ML estimates for materials that may not exist (not calculations).

Calculations on F on O's site in CuLaO2 (R-3m) with ML-r2SCAN with HSE06 band edges (remark: further charges may be stable) yield a trap level Et − Ev (+/0) of 2.77 eV.

With ML-HSE06 hybrid DFT, we obtain for F substituting for Te in Cu3NbTe4 (P-43m) (remark: further charges may be stable) a trap level Et − Ev (+/0) of 1.04 eV.

Calculations on As substituting for Ge in Cu2HgGeSeTe3 (C2) with ML-r2SCAN with HSE06 band edges (remark: further charges may be stable) yield a trap level Et − Ev (+/0) of 0.33 eV.

Calculations on Te substituting for As in Li3DyAs2 (P-3m1) with ML-r2SCAN with HSE06 band edges (remark: further charges may be stable; 4f levels left out) yield a trap level Et − Ev (+/0) of 0.40 eV.

Calculations on Ba on Mg's site in Ba2MgWO6 (I4/m) with ML-r2SCAN with HSE06 band edges (remark: further charges may be stable) yield a trap level Et − Ev (+/0) of 0.96 eV.

Calculations on F substituting for Be in Be5PtTe6 (P-4m2) with ML-HSE06 hybrid DFT (remark: further charges may be stable) yield a trap level Et − Ev (+/0) of 0.17 eV.

With ML-r2SCAN+rVV10 with HSE06 band edges, we obtain for H substituting for Se in MgGa2Se2S2 (R-3m) (remark: further charges may be stable) a trap level Et − Ev (+/0) of 1.56 eV.

Calculations on Al substituting for B in BaMgB2O5 (P2_1/c) with ML-HSE06 hybrid DFT (remark: further charges may be stable) yield a trap level Et − Ev (+/0) of 0.76 eV.